# Predictions of a model fitted to DFT (not calculations)

## Ti4WC5 in I4/mmm
ML-r²SCAN+rVV10 results
K0: 299 GPa

## Dy₃NiGaSe₇ in P6₃
ML-r²SCAN+rVV10 results
K0: 61 GPa

## Sc₁₇Co₆Si₃Pd₁₂ in Pbam
ML-r²SCAN results
K0: 118 GPa

## GaAs₆N₁₁ in Cm
ML-r²SCAN+rVV10 results
K0: 97 GPa

## LaY₃Co₂ in C2/m
ML-r²SCAN results
K0: 40.0 GPa

## PbS₂ in P2
ML-r²SCAN results
K0: 25.8 GPa

## Y₃NiPt₂ in P2₁/m
ML-r²SCAN results
K0: 97 GPa

## Ga₃Te₄ in R-3
ML-r²SCAN+U results
K0: 20.3 GPa